All values below are estimates from a machine-learned model of what the named method would give, not calculations or measurements. Some random noise has been added.

For O(i)–Co(Ge) in zinc blende SiGe (an ordered alloy), the binding energy (positive if they attract) (between neutral defects) at the surrogate HSE06 level of theory is 0.02 eV.
Entry for a vacancy of Si next to interstitial Ru in zinc-blende SiGe (F-43m, an ordered alloy): surrogate HSE06 E_bind (positive if bound) for neutral defects = 3.09 eV.
For a N–Cl defect pair (N_Ge–Cl_i) in Ge, surrogate HSE06 gives the Eb (neutral defects, positive if bound) as about 2.2 eV.
In the case of a monovacancy with three Zn substituted in its first shell in diamond cubic elemental silicon (Fd$\bar{3}$m) with interstitial Cl attached (remark: all defects neutral), the interstitial trapping energy from surrogate HSE06 is 4.7 eV.
In the case of tungsten at the germanium position next to ruthenium in an interstitial position in zincblende Si0.5Ge0.5 (ordered mixed crystal), the association energy (neutral pair from neutral constituents, positive if bound) from surrogate HSE06 is 1.5 eV.
